ML estimates for materials that may not exist

When Ba<sub>2</sub>Cu<sub>2</sub>FeAlO<sub>7</sub> (Ima2) is calculated with ML-r²SCAN+U, the stiffness coefficient c<sub>66</sub> is 44 GPa.
We ran ML-r²SCAN+rVV10 on K<sub>2</sub>Ag<sub>2</sub>TiSe<sub>4</sub> (C222) and found that its electron DOS effective mass is 1.5 m0.